Approximate values: calculated results with some random noise added.

The energy on the In site in the first atomic layer of In0.5Ga0.5P relative to the main interface site that approximate r2SCAN meta-GGA assigns to the B-for-Ga or B-for-In substitution at the heterointerface of In0.5Ga0.5P on (001)-oriented GaAs (1.56×10¹⁴ per cm²) is about 0.16 eV.
The partition energy ΔE_part (Si0.5Ge0.5 − Ge) for Bi in place of Ge or Si at the interface of Si0.5Ge0.5 on Ge(001) (1.55×10¹⁴ per cm²) (remark: the alloy is an ordered stand-in), according to approximate HSE06 hybrid DFT, is about -0.1 eV.
The ΔE_v (AlInP2 relative to BaMoO4) obtained with approximate r2SCAN+rVV10 with HSE06 band edges for tetragonal AlInP2(001) [zincblende (100)]/tetragonal BaMoO4(001) is 3.8 eV.
For Ga interstitial migration in fluorite-type calcium fluoride (Fm-3m, #225, q = +1), the energy barrier for three-dimensional migration at the approximate HSE06 hybrid DFT level of theory is about 2.04 eV.
